A machine-learned model estimated all of the following values to approximate the stated functional; they are not calculations or measurements. Some random noise has been added.

The predicted relaxed interfacial work of separation for the Co(0001)/baddeleyite-type HfO2(111) junction incorporating Cl at a dose of 1.2e15 cm^-2 (remark: this method failed a lab check: a work of adhesion's change between two substrates), using ML-r2SCAN+rVV10, is 0.8 J/m².
For reference, the ML-r2SCAN impurity-modified work of separation for a layer of Ru(0001) on a substrate of rock salt-type MgO(110) with S at 9.6 atoms per nm² sandwiched between them (remark: not checked against measurements) is 0.6 J/m2.
Entry for La(111) deposited over 1.30 ML of F on PdSi(011) (MnP structure) (remark: this method has passed no lab check, and failed one on pairs that react): ML-r2SCAN+rVV10 interfacial work of separation = about 2.7 J/m2.
If ML-r2SCAN+rVV10 is used for the TiAl(101)/HfO2(110) (polar orthorhombic hafnia structure) stack with an amount of Ti equivalent to 0.35 ML between the layers (remark: this method failed a lab check: a work of adhesion's change between two substrates), the resulting interfacial work of separation is 2.4 J/m2.
For the Sc(0001)/spinel-type MgAl2O4(001) interface with H at 13.1 atoms per nm² (remark: not checked against measurements), the ML-r2SCAN interfacial work of separation is 0.6 J/m2.
With ML-r2SCAN, the relaxed film-substrate work of separation for an overlayer of Sn(100) on TiSi(210) (FeB structure) with 8.9e14 atoms/cm² of S at the buried interface (remark: not checked against measurements) is 0.0 J/m2.
Estimated impurity-modified work of separation for the Sn(100)/FeB-type TiSi(210) stack with H at a dose of 1.2e15 cm^-2 between the layers (remark: not checked against measurements) (ML-r2SCAN): 0.3 J/m2.
For a film of Sn(100) on HfSi(210) (FeB structure) with C at a dose of 2.8e14 cm^-2 at the interface (remark: this method has passed no lab check, and failed one on pairs that react), we find the ML-r2SCAN+rVV10 film-substrate work of separation (including relaxation, with the impurity remaining on the surface where it is more stable) to be about 1.3 J/m².
Next is the Cd(0001)/B-ended aluminium diboride-type HfB2(0001) interface with S impurities at 1.2e15 cm⁻² (remark: not checked against measurements), where ML-r2SCAN puts the relaxed work of separation (impurity left on the energetically preferred surface) at 0.9 J/m2.
